Properties predicted by machine learning for known or invented materials.

YFCo₂ [Fm3̄m, no. 225]; ML-r2SCAN meta-GGA; min(E_non-FM) − E_FM 14 meV per magnetic atom
NbSb₂F₁₅ [P4mm, no. 99]; ML-r2SCAN+rVV10; frequency of the highest longitudinal optical (LO) mode at the Γ point 787 1/cm
NiGaIn₂ [Imm2, no. 44]; ML-r2SCAN meta-GGA; energy width ΔE of the hyperbolic window 0.000 eV
In0.5625Ga0.4375P/In0.6875Ga0.3125As0.5P0.5 on GaAs(001); ML-HSE06 + SOC; estimated E_g(In₀.₆₈₇₅Ga₀.₃₁₂₅As₀.₅P₀.₅) 1.08 eV